Surrogate-model predictions

MnBi(101̄0)/SiC(110) (F4̄3m) interface by ML-r2SCAN+rVV10 (remark: this method failed a lab check: work of separation) -> work of interfacial separation 1.9 J/m²
HfGeTe₄(010)/La₂TiO₅(001) interface by ML-r2SCAN+rVV10 -> work of interfacial separation 0.64 J/m²
MgRh₂O₄(110)/tetragonal GeO₂(100) interface by ML-r2SCAN+rVV10 -> work of interfacial separation 1.47 J/m²
Os(101̄1)/TiNb₃O₆(101̄1) interface by ML-r2SCAN+rVV10 (remark: this method failed a lab check: work of separation) -> work of interfacial separation 2.14 J/m²
P4/nmm SrHCl(001) on F-43m CuBr(100) by ML-r2SCAN+rVV10 -> work of interfacial separation 0.4 J/m²
tetragonal HfO₂(100)/Cs₂PtCl₆(110) interface by ML-r2SCAN+rVV10 -> work of interfacial separation 0.44 J/m²
YH₂(111)/Nb₂GaC(0001) interface by ML-r2SCAN+rVV10 -> work of interfacial separation 2.56 J/m²
RuO₂(101) with an Ag(001) overlayer by ML-r2SCAN+rVV10 (remark: this method has passed no lab check, and failed one on pairs that react) -> work of separation (WoS) 1.4 J/m²
LaMg₃(100)/SrCO₃(101) interface by ML-r2SCAN+rVV10 (remark: this method failed a lab check: work of separation) -> work of interfacial separation 0.99 J/m²
ZrRu(111)/HoHg(111) interface by ML-r2SCAN+rVV10 -> work of interfacial separation 3.48 J/m²
YPt₃(110)/Ta(100) interface by ML-r2SCAN+rVV10 -> work of interfacial separation 5.51 J/m²
Zr₅Te₄(100)/Rb₂S(110) interface by ML-r2SCAN+rVV10 (remark: this method failed a lab check: work of separation) -> work of interfacial separation 0.49 J/m²
Y₂C(0001)/Hf₂Si(101) interface by ML-r2SCAN+rVV10 -> work of interfacial separation 2.39 J/m²
Pt(110)/Ti₃AlN(110) interface by ML-r2SCAN+rVV10 -> work of interfacial separation 7.53 J/m²
InP(110)/PbTe(110) interface by ML-r2SCAN+rVV10 -> work of interfacial separation 0.45 J/m²
I4/mmm Sr3Ti2O7(001) on Pm-3m TlBr(100) by ML-r2SCAN+rVV10 -> work of interfacial separation 0.41 J/m²
Pm-3m RuAl(100) on Fm-3m Rh(111) by ML-r2SCAN+rVV10 -> work of interfacial separation 4.87 J/m²
Pm-3m NdHg(110) on Fm-3m Tl2PtCl6(110) by ML-r2SCAN+rVV10 (remark: this method failed a lab check: work of separation) -> work of interfacial separation 1.92 J/m²
Cmcm LaRh(010) on Fd-3m NdMg2(100) by ML-r2SCAN+rVV10 -> work of interfacial separation 1.5 J/m²
Ra(110)/IrO₂(100) interface by ML-r2SCAN+rVV10 -> work of interfacial separation 3.45 J/m²
V(110)/K₂S₃(110) interface by ML-r2SCAN+rVV10 (remark: this method failed a lab check: work of separation) -> work of interfacial separation 2.17 J/m²
Zn(0001)/ScRh₃(111) interface by ML-r2SCAN+rVV10 -> work of interfacial separation 2.98 J/m²
bcc W(100)/HgCdO₂(100) interface by ML-r2SCAN+rVV10 (remark: this method failed a lab check: work of separation) -> work of interfacial separation 3.48 J/m²
CoGe(100)/NbRuSb(110) interface by ML-r2SCAN+rVV10 (remark: this method failed a lab check: work of separation) -> work of interfacial separation 3 J/m²
P6/mmm VB2(10-11) on P63/mmc WB2(0001) by ML-r2SCAN+rVV10 -> work of interfacial separation 5.25 J/m²
Pnma Cr3C(011) on Pnma Ir2Si(010) by ML-r2SCAN+rVV10 -> work of interfacial separation 5.12 J/m²
CuAl₂(101)/Ba₂PbO₄(112) interface by ML-r2SCAN+rVV10 (remark: this method failed a lab check: work of separation) -> work of interfacial separation 2.48 J/m²
Fm-3m NdTe(100) on Pnma Sr2Ge(100) by ML-r2SCAN+rVV10 (remark: this method failed a lab check: work of separation) -> work of interfacial separation 0.65 J/m²
Pnma Ir2Si(100) on Cmcm ScGe2(001) by ML-r2SCAN+rVV10 -> work of interfacial separation 4.33 J/m²
PdCoO₂(011̄5)/Fe₂B(001) interface by ML-r2SCAN+rVV10 -> work of interfacial separation 3.07 J/m²
Ru₂Si(001)/Li₂CeP₂(0001) interface by ML-r2SCAN+rVV10 (remark: this method failed a lab check: work of separation) -> work of interfacial separation 1.47 J/m²
NiCl₂(0001)/In₂O₃(110) interface by ML-r2SCAN+rVV10 -> work of interfacial separation 0.33 J/m²